Properties predicted by machine learning for materials that may not exist (not simulated directly):

Mg2MoBi3 in Pmm2; ML-r²SCAN+rVV10; least unscreened plasma energy over polarisations 2.22 eV
Ca2HfMn6Si6 in I4/mmm; ML-DFT (r2SCAN); longitudinal sound speed 5.77 km/s